Machine-learning estimates for known or invented materials (not simulated directly):

At the ML-r2SCAN with HSE06's shift level, amorphous Y94Zr6 oxide (remark: a learned potential made the glass; this method failed a lab check) shows a predicted Tauc gap of 5.20 eV.
At the ML-r²SCAN level, Al and Nb on each other's sites in Nb6Al7 (space group R-3m) (charge: 0) shows an energy to exchange two nearby atoms of 1.64 eV.
At the ML-r2SCAN+rVV10 with HSE06 band edges level, Fm-3m Al(100) on P21/c La2SiO5(100) (remark: this method failed a lab check) shows an electron barrier of 2.00 eV.
According to ML-HSE06, cubic Na3AsTe3 (space group P213) has a shear modulus of 8.4 GPa.
According to ML-r2SCAN+rVV10, trigonal Cs4Ce2ThNp6Pd2S18 (space group P3m1) has an energy of formation of -1.89 eV per atom.
At the ML-r2SCAN+rVV10 level, the HfSe2 monolayer/Ru(10-11) interface shows a unrelaxed work of separation of 1.45 J/m².
According to ML-r²SCAN, triclinic C2O(PO4)2 (space group P-1) has a hole mass of 9.5 m_e.
At the ML-r2SCAN+rVV10 level, a Sr(111) coating on Zr-ended SrZrO3(010) (remark: this method failed a lab check) shows a work of separation of 1.36 J/m².